# Approximate values from a learned model for known or invented materials

VSbO5 [Pmma] by ML-r2SCAN+U shifted to the HSE06 gap -> ideal solar cell efficiency η (thickness L = 0.5 μm, direct absorption) 0.6 %
C12H12Ag2N8Be [P-421c] by ML-r2SCAN+rVV10 shifted to the HSE06 gap -> ideal solar cell efficiency η (thickness L = 0.5 μm, direct absorption) 0.0 %
MnLiKS2 [I-4m2] by ML-r2SCAN shifted to the HSE06 gap -> ideal solar cell efficiency η (thickness L = 0.5 μm, direct absorption) 0.4 %
CeNaRbBr6 [P-31c] by ML-r2SCAN+rVV10 shifted to the HSE06 gap -> ideal solar cell efficiency η (thickness L = 0.5 μm, direct absorption) 6.2 %
Tl3VS4 [I-43m] by ML-r2SCAN+rVV10 shifted to the HSE06 gap -> ideal solar cell efficiency η (thickness L = 0.5 μm, direct absorption) 6.8 %
Na(H2Se)(SeH) [C2/m] by ML-r2SCAN+rVV10 shifted to the HSE06 gap -> ideal solar cell efficiency η (thickness L = 0.5 μm, direct absorption) 0.1 %
K3Si3Ge5As4 [C2] by ML-r2SCAN shifted to the HSE06 gap -> ideal solar cell efficiency η (thickness L = 0.5 μm, direct absorption) 21.8 %
La6H13N3O9S2 [P-1] by ML-r2SCAN+rVV10 shifted to the HSE06 gap -> ideal solar cell efficiency η (thickness L = 0.5 μm, direct absorption) 0.0 %
O18H12Sb6NiS4 [P-1] by ML-r2SCAN+rVV10 shifted to the HSE06 gap -> ideal solar cell efficiency η (thickness L = 0.5 μm, direct absorption) 0.3 %
PAsS3 [Pnma] by ML-r2SCAN+rVV10 shifted to the HSE06 gap -> ideal solar cell efficiency η (thickness L = 0.5 μm, direct absorption) 12.6 %
KSnO(AsO4) [C2/c] by ML-r2SCAN shifted to the HSE06 gap -> ideal solar cell efficiency η (thickness L = 0.5 μm, direct absorption) 0.0 %
ScPS4 [Cmcm] by ML-r2SCAN shifted to the HSE06 gap -> ideal solar cell efficiency η (thickness L = 0.5 μm, direct absorption) 6.3 %